Estimated by a model fitted to DFT

crystal, space group, case, method, result
monoclinic HfO2, -, C_Hf-Nb_Hf complex, estimated HSE06, fixed-charge binding energy (q = -5) 0.03 eV
wurtzite GaN, -, Li at an interstitial site next to W substituting for Ga, ML-HSE06, neutral binding energy 0.5 eV
monoclinic ZrO2, -, P on O's site next to Zn on Zr's site, ML-estimated HSE06, "complex binding energy, P_O(+7) + Zn_Zr(0) → P_O–Zn_Zr(+7) 2.6 eV"
4H-SiC, -, Au on C's site next to P on C's site, ML-estimated HSE06, binding energy for Au_C(+1) + P_C(+1) → Au_C–P_C(+2) -0.21 eV
bulk 2H-WS2, -, nearest-neighbor pair of a Nb atom occupying a W site and B replacing a W atom, ML-predicted HSE06, fixed-charge binding energy for B_W(0) + Nb_W(-1) → B_W–Nb_W(-1) 0.18 eV
hexagonal La2O3, -, single Na atom replacing La and Be occupying one La site on neighbouring sites, ML-predicted HSE06, binding energy (attraction positive) for Be_La(-1) + Na_La(-2) → Be_La–Na_La(-3) -0.05 eV
wurtzite ZnO, P63mc, O at a site normally held by Zn as a nearest neighbour of a single S atom replacing O, ML-HSE06, binding energy in the neutral charge state 1.73 eV
low quartz (SiO2), -, vanadium interstitial next to Ga at the Si position, ML-HSE06, E_b (energy cost of separating the pair) for neutral pair from neutral constituents 5.7 eV
germanium, -, Al on Ge's site next to Ti on Ge's site, ML-predicted HSE06, binding energy of the pair in charge state -1 -0.1 eV
BN, F-43m, C_N-F_i complex, ML-predicted HSE06, pair binding energy (C_N(0) + F_i(+1) → C_N–F_i(+1)) 2.17 eV
ZrSiO4, I41/amd, B on Si's site next to a vacancy of Si, ML-estimated HSE06, binding energy of the complex formed via B_Si(0) + v_Si(0) → B_Si–v_Si(0) 0.9 eV
β-Ga2O3, -, Mo on Ga's site next to interstitial O, ML-estimated HSE06, defect-pair binding energy for Mo_Ga(+2) + O_i(+1) → Mo_Ga–O_i(+3) -0.04 eV
anatase TiO2, I41/amd, Al on Ti's site next to interstitial Cu, estimated HSE06, "complex binding energy, Al_Ti(-1) + Cu_i(+1) → Al_Ti–Cu_i(0) 0.35 eV"
"crystalline InGaZnO4, with Ga and Zn ordered in rows", -, Hf on Ga's site next to Sr on In's site, surrogate HSE06, defect-pair binding energy for Hf_Ga(+1) + Sr_In(0) → Hf_Ga–Sr_In(+1) 0.17 eV
zinc-blende CdTe, -, K in place of one Cd atom next to Sn on the Cd site, ML-predicted HSE06, binding energy (positive if they attract) (K_Cd(-1) + Sn_Cd(0) → K_Cd–Sn_Cd(-1)) 0.13 eV
bixbyite In2O3, -, interstitial Na next to one Be atom in place of a host In atom, ML-HSE06, neutral-state association energy 2.42 eV